{"compound": "Y5Ga", "space_group": "Cm", "method": "ML-r2SCAN", "calculated density [g/cm3]": 4.71}
{"compound": "Ba2Y2Ca8O13", "space_group": "P1", "method": "ML-r2SCAN", "calculated density [g/cm3]": 4.32}
{"compound": "BaAlFe2O4", "space_group": "Cmmm", "method": "ML-HSE06", "calculated density [g/cm3]": 5.21}
{"compound": "orthorhombic cadmium strontium copper sulfide CdSrCuS3", "space_group": "Cmcm", "method": "ML-r²SCAN+rVV10", "calculated density [g/cm3]": 4.53}
{"compound": "cubic niobium platinum arsenide Nb12PtAs3", "space_group": "Fm-3", "method": "ML-LDA", "calculated density [g/cm3]": 9.7}
{"compound": "monoclinic rubidium potassium aluminum chloride RbKAl2Cl8", "space_group": "C2", "method": "ML-r²SCAN+rVV10", "calculated density [g/cm3]": 2.17}
{"compound": "orthorhombic P4SZn3", "space_group": "Pna21", "method": "ML-r2SCAN", "calculated density [g/cm3]": 3.74}
{"compound": "hexagonal intermetallic CaBaAl", "space_group": "P63/mmc", "method": "ML-r2SCAN", "calculated density [g/cm3]": 3.05}
{"compound": "cubic magnesium chromium sulfide MgCr3S4", "space_group": "Pm-3m", "method": "ML-r2SCAN", "calculated density [g/cm3]": 3.83}
{"compound": "rhombohedral LiSeTeY", "space_group": "R3m", "method": "ML-r²SCAN+rVV10", "calculated density [g/cm3]": 4.87}
{"compound": "triclinic yttrium scandium ruthenium oxide Y17Sc6RuO36", "space_group": "P1", "method": "ML-r2SCAN", "calculated density [g/cm3]": 4.93}
{"compound": "GaAsO3", "space_group": "C2/c", "method": "ML-HSE06", "calculated density [g/cm3]": 5.07}
{"compound": "triclinic strontium hafnium iron oxide SrHf7FeO16", "space_group": "P1", "method": "ML-r2SCAN", "calculated density [g/cm3]": 9.00}
{"compound": "monoclinic copper zinc fluoride CuZn2F6", "space_group": "C2/m", "method": "ML-r2SCAN", "calculated density [g/cm3]": 4.93}
{"compound": "hexagonal lithium telluride Li2Te2", "space_group": "P63/mmc", "method": "ML-HSE06", "calculated density [g/cm3]": 4.48}
{"compound": "hexagonal AtBiCa2", "space_group": "P63/mmc", "method": "ML-r²SCAN+rVV10", "calculated density [g/cm3]": 5.58}
{"compound": "BaNaBH2F8", "space_group": "Fddd", "method": "ML-r2SCAN", "calculated density [g/cm3]": 3.31}
{"compound": "rhombohedral thallium terbium telluride TlTb2Te4", "space_group": "R-3m", "method": "ML-vdW-DF-cx", "calculated density [g/cm3]": 7.31}
{"compound": "rhombohedral N2O7Pt", "space_group": "R-3m", "method": "ML-HSE06+D3", "calculated density [g/cm3]": 4.25}
{"compound": "tetragonal sodium molybdenum arsenide NaMoAs2", "space_group": "P4/nmm", "method": "ML-r2SCAN", "calculated density [g/cm3]": 5.27}
{"compound": "Pd5Ru2S12", "space_group": "P-3m1", "method": "ML-r2SCAN", "calculated density [g/cm3]": 5.25}
{"compound": "tetragonal intermetallic Mg3RuPt12", "space_group": "P4/mmm", "method": "ML-r2SCAN", "calculated density [g/cm3]": 17.3}
{"compound": "Ra2LaNbO6", "space_group": "P-1", "method": "ML-r2SCAN", "calculated density [g/cm3]": 7.82}
{"compound": "orthorhombic intermetallic SrCo2Ni5", "space_group": "Immm", "method": "ML-r2SCAN", "calculated density [g/cm3]": 7.50}
{"compound": "Ti2CoB6", "space_group": "Pmma", "method": "ML-r2SCAN", "calculated density [g/cm3]": 5.00}
{"compound": "triclinic potassium lithium platinum bromide KLi2PtBr8", "space_group": "P-1", "method": "ML-r²SCAN+rVV10", "calculated density [g/cm3]": 4.33}
{"compound": "orthorhombic AsCoZn2", "space_group": "Immm", "method": "ML-r2SCAN", "calculated density [g/cm3]": 7.32}
{"compound": "cubic technetium manganese phosphide Tc2MnP", "space_group": "Fm-3m", "method": "ML-r2SCAN", "calculated density [g/cm3]": 8.93}
{"compound": "orthorhombic barium gallium germanide Ba3Ga2Ge2", "space_group": "Immm", "method": "ML-r2SCAN", "calculated density [g/cm3]": 5.29}
{"compound": "trigonal sodium thorium silver phosphide NaThAgP2", "space_group": "P3m1", "method": "ML-r2SCAN", "calculated density [g/cm3]": 6.10}
{"compound": "tetragonal hafnium selenide Hf3Se", "space_group": "P42/n", "method": "ML-r²SCAN+rVV10", "calculated density [g/cm3]": 12.9}
{"compound": "orthorhombic calcium actinium silver sulfide CaAcAgS3", "space_group": "Cmcm", "method": "ML-r²SCAN+rVV10", "calculated density [g/cm3]": 5.37}